Estimated by a model fitted to DFT

## orthorhombic Ag2BaSnSe4(010) deposited on orthorhombic InPO4(010)
estimated r2SCAN+rVV10 results
work of separation: 0.46 J/m²

## Pm-3m ScPd3(110) on Fm-3m Co2MnGa(110)
estimated r2SCAN+rVV10 results
work of separation: 3.85 J/m²

## hexagonal Nb3Se4(10-10) deposited on W(100) (Im-3m)
estimated r2SCAN+rVV10 results
work of separation: 2.68 J/m²

## orthorhombic Ca2SnO4(010) deposited on trigonal GeO2(10-10)
estimated r2SCAN+rVV10 results
work of separation: 2.59 J/m²

## W(110) (Pm-3n) deposited on cubic FeCo(110)
estimated r2SCAN+rVV10 results
work of separation: 4.87 J/m²

## tetragonal Mn2Au(103) deposited on tetragonal MgGeP2(110)
estimated r2SCAN+rVV10 results
remark: this method failed a lab check: work of separation
work of separation: 1.98 J/m²

## cubic YSe(100) deposited on orthorhombic PtSi(011)
estimated r2SCAN+rVV10 results
work of separation: 1.89 J/m²

## orthorhombic ThS2(100) deposited on cubic SrZrO3(100)
estimated r2SCAN+rVV10 results
work of separation: 0.54 J/m²

## trigonal Nd2O2Se(0001) deposited on rhombohedral Tl2O(0001)
estimated r2SCAN+rVV10 results
work of separation: 0.5 J/m²

## hexagonal NdGa2(10-12) deposited on cubic TaN(100)
estimated r2SCAN+rVV10 results
work of separation: 1.86 J/m²

## P-4m2 AlGaAs2(001) [zincblende (100)] on I-4 Cu2ZnSnS4(100)
estimated r2SCAN+rVV10 results
work of separation: 1.04 J/m²

## rhombohedral KYS2(0001) deposited on cubic Ge(100)
estimated r2SCAN+rVV10 results
work of separation: 0.3 J/m²

## I41/amd Mo2N(100) on I4/mmm HfH2(101)
estimated r2SCAN+rVV10 results
work of separation: 3.23 J/m²

## cubic Ni(111) deposited on tetragonal PrSF(001)
estimated r2SCAN+rVV10 results
remark: this method failed a lab check: work of separation
work of separation: 1.85 J/m²

## tetragonal MnPt(110) deposited on cubic InP(111)B
estimated r2SCAN+rVV10 results
remark: this method failed a lab check: work of separation
work of separation: 2.27 J/m²

## cubic PrB6(111) deposited on cubic Na2O(111)
estimated r2SCAN+rVV10 results
remark: this method failed a lab check: work of separation
work of separation: 0.69 J/m²

## tetragonal MnIr(101) deposited on cubic TmTl(111)
estimated r2SCAN+rVV10 results
work of separation: 2.94 J/m²

## cubic VTc(110) deposited on rhombohedral CdCN2(11-20)
estimated r2SCAN+rVV10 results
remark: this method failed a lab check: work of separation
work of separation: 2.04 J/m²

## trigonal IrGe4(10-11) deposited on cubic Mo(100)
estimated r2SCAN+rVV10 results
work of separation: 4.04 J/m²

## Fd-3m ScNi2(100) on Pnnm RuSb2(101)
estimated r2SCAN+rVV10 results
remark: this method failed a lab check: work of separation
work of separation: 3.2 J/m²

## orthorhombic Cr3C2(101) deposited on rhombohedral MoS2(0001)
estimated r2SCAN+rVV10 results
remark: this method failed a lab check: work of separation
work of separation: 1.12 J/m²

## trigonal CuScS2(11-20) deposited on tetragonal ZnIn2Te4(100)
estimated r2SCAN+rVV10 results
work of separation: 0.61 J/m²

## trigonal NiTe2(0001) deposited on triclinic Bi4O7(010)
estimated r2SCAN+rVV10 results
remark: this method failed a lab check: work of separation
work of separation: 0.28 J/m²

## P4132 Ta3Al2C(110) on P63/mmc RhTe(10-10)
estimated r2SCAN+rVV10 results
work of separation: 3.09 J/m²